Rough figures, taken from calculations and perturbed at random.

This section concerns O on C's site next to P on Si's site in 3C-SiC (F-43m), whose pairing energy (positive = bound) for neutral defects in approximate DFT-HSE06 is about 1.71 eV.
For reference, the approximate DFT-r2SCAN E(solute at interface) − E(solute in bulk Al0.5Ga0.5As) for Ge in place of Al or Ga at the interface of Al0.5Ga0.5As on GaAs(001) (0.78×10¹⁴ per cm²) is about -0.02 eV.
For the E_mig for 3D diffusion for diffusion of the Al_Mg-V_Mg complex in MgO (charge state -1), the approximate DFT-HSE06 value is about 2.79 eV.
As for the (C_Ga–N_i) defect complex in GaN, the pairing energy (positive = bound) for (C_Ga–N_i)^× from C_Ga^• + N_i′ with approximate DFT-r2SCAN comes out at about 3.6 eV.
Checked the approximate DFT-r2SCAN E(solute at interface) − E(solute in bulk Si0.25Ge0.75) for Ga substituting for Ge or Si at the interface of Ge grown on Si0.25Ge0.75(001) (0.79×10¹⁴ per cm²) (remark: the alloy is an ordered stand-in) and got -0.10 eV.
The value we adopt for the approximate r²SCAN+rVV10 with HSE06 band edges valence band offset of MoTe2 with respect to CdZnTe2 of the MoTe2(0001) [P63/mmc]/CdZnTe2(112) [P-4m2] [zincblende (110)] interface is 0.5 eV.
Q: What is the approximate DFT-HSE06 pairing energy (positive = bound) for neutral defects for O on N's site next to a vacancy of N in Si2N2O (Cmc21) (remark: v_N(0) can rearrange into a lower defect; v_N can rearrange into a lower defect)? A: about 3.13 eV.
We consider silicon sitting on gallium or indium sites where the In0.5Ga0.5As layer meets the underlying InP(001) (1.43×10¹⁴ per cm²) (remark: another sort of site lies lower), for which the approximate DFT-r2SCAN E(solute at interface) − E(solute in bulk In0.5Ga0.5As) is about 0.12 eV.
Evaluating the pairing energy (positive = bound) for (Ge_Al–Zn_Al)′′′′ from Ge_Al′′′ + Zn_Al′ for the (Ge_Al–Zn_Al) defect complex in alpha-Al2O3 (R-3c) (remark: some electrons of Ge_Al–Zn_Al(-4) may be the host's own; Ge_Al–Zn_Al(-4) may not be converged; some electrons of Ge_Al(-3) may be the host's own) with approximate DFT-r2SCAN gives about -0.87 eV.
For the Y3Al5O12(110) [Ia-3d]/Mg2V2O7(001) [P-1] interface, we find the approximate r²SCAN+rVV10 with HSE06 band edges valence band offset of Y3Al5O12 with respect to Mg2V2O7 to be 0.91 eV.
The entry for the AlN/GaN(0001) heterojunction records the approximate DFT-r2SCAN conduction band offset of AlN with respect to GaN as 1.6 eV.
Turning to Ti with Re in solid solution (750 K), the approximate DFT-r2SCAN grain-boundary segregation free energy ΔG_seg amounts to about -0.74 eV.
As for MgGeAs2(001) [I-42d] with an As2O5(100) [P212121] overlayer, the work of separation W_sep with approximate r²SCAN+rVV10 comes out at 2.1 J/m2.
